Estimates, from a fitted model

# ML-estimated E_g [electron volts]; ML-estimated bulk modulus K [GPa]; ML-estimated formation enthalpy per atom [eV/atom]
Si2NiSe4 (Cm), 1.29, 35.7, -0.49
Cs2AsAgBr6, 2.25, 23.2, -1.15
TbMg9Cd5InTe17, 1.98, 35.3, -0.83
K3Er2Ag11Te10, 1.02, 35.5, -0.62
Ba2MgGe2Te7, 0.89, 25.3, -0.91
SmTl6Se3I21, 1.42, 14.7, -0.44
Cs2EuSi0.3Ge0.7S4, 2.32, 24.0, -1.54
Sn0.1Hf0.9S3, 1.91, 41.3, -1.40
AgGa0.67In0.33S2, 2.37, 59, -0.59
SnPbSe2, 0.23, 48.2, -0.46
Cs3KGdEr3S8, 3.70, 44.5, -2.12
FeZnGeS4, 1.89, 54, -0.67
Bi1.25Sb0.75Te0.45Se2.55, 0.27, 44.3, -0.26
MgNb1.97Ru0.03O6, 3.69, 156, -2.97
NdSVO, 0.66, 101, -2.40
Si0.7Ge0.3O2, 7.32, 42.9, -2.80
Cu0.99Ag0.01NiC4N4, 2.65, 39.7, 0.31
TlSnI3, 1.93, 16.8, -0.58
MnZn4O5, 3.12, 133, -1.85
Ge0.73Sn0.27S, 1.42, 37.0, -0.41
Al2CuAuSe4, 2.18, 70, -0.70
RuPbIO2 (I4/mmm), 1.15, 55, -0.95
YAlSO6 (P-31c), 7.48, 139, -2.85
Rb2Zn3S4, 3.82, 33.9, -1.20
KBi5S8, 1.03, 37.0, -0.47
Se0.8C7.2H2Cd3O10, 3.55, 38.4, -0.96
Sr3As3ClO10, 4.87, 73, -2.38
Na2B10H6O19, 5.81, 32.9, -2.24
Sn0.01Si0.99P2, 1.76, 94, -0.25
SnS1.6Se0.4, 1.91, 31.7, -0.52
Ga2AlSb3, 1.06, 57, -0.25
Sr3Zr3Ta4O19, 4.11, 127, -3.41